Learned estimates of DFT results:

compound  space group  theory  plasma frequency ω$_{p}$ [eV]
La2FAu3Si4  P-4m2  ML-r2SCAN meta-GGA  4.02